(131)-oriented RbTlO surface [#12], from the bulk band edges; ML-HSE06; E_vac − E_VBM: 3.64 eV